LaTaO4 (lanthanum orthotantalate) (I41/a), O interstitial, at the chemical potential limit most favorable to the defect; ML-r2SCAN with HSE06 band edges (remark: further charges may be stable); formation energy (E_F = E_g/2) 1.14 eV
SrSe (strontium monoselenide) (Fm-3m), vacant Sr site, at the chemical potential limit most favorable to the defect; ML-r2SCAN+rVV10 with HSE06 band edges (remark: further charges may be stable); formation energy (E_F = E_g/2) 1.24 eV
LaV3O9 (P21/m), Ca substitutional on La, at the chemical potential limit most favorable to the defect; ML-r2SCAN with HSE06 band edges (remark: further charges may be stable); formation energy (E_F = E_g/2) 1.11 eV
Sr2NF (Fd-3m), C on N's site, in the growth that favours it most; ML-r2SCAN with HSE06 band edges (remark: further charges may be stable); formation energy (E_F = E_g/2) 2.85 eV
K2NbO3F (I4mm), O-on-K antisite defect, at the chemical potential limit most favorable to the defect; ML-r2SCAN with HSE06 band edges (remark: further charges may be stable); formation energy (E_F = E_g/2) 2.02 eV
grossular (Ca3Al2Si3O12), B substitutional on Si, at the chemical potential limit most favorable to the defect; ML-r2SCAN with HSE06 band edges (remark: further charges may be stable); formation energy (E_F = E_g/2) 0.86 eV
Ni2HgSiTe2S2 (C2), Ga substitutional on Ni, at the chemical potential limit most favorable to the defect; ML-r2SCAN+rVV10 with HSE06 band edges (remark: further charges may be stable); formation energy (E_F = E_g/2) 0.77 eV
Sr2SnO4 (P-62m), interstitial N; an ML model of the study of a defect (r2SCAN, against HSE06's band edges) (remark: further charges may be stable); formation energy of the defect with the Fermi level at mid-gap, under growth conditions that favour it 4.55 eV
Mg8ZnN6 (P63/mcm), In substitutional on Mg; an ML model of the study of a defect (r2SCAN, against HSE06's band edges) (remark: further charges may be stable); formation energy of the defect with the Fermi level at mid-gap, under growth conditions that favour it 0.66 eV
AgAsO2 (Pbca), As-on-Ag antisite defect, at the chemical potential limit most favorable to the defect; ML-r2SCAN with HSE06 band edges (remark: further charges may be stable); formation energy (E_F = E_g/2) 2.41 eV
Zn2TiO4 (dizinc titanate) (Imma), interstitial Li atom; an ML model of the study of a defect (r2SCAN, against HSE06's band edges, with one trapped carrier's self-interaction removed) (remark: further charges may be stable); formation energy of the defect with the Fermi level at mid-gap, under growth conditions that favour it 0.04 eV
MgMoO4·H2O (P-1), Li substitutional on Mg, at the chemical potential limit most favorable to the defect; ML-r2SCAN with HSE06 band edges (remark: further charges may be stable); formation energy (E_F = E_g/2) 0.74 eV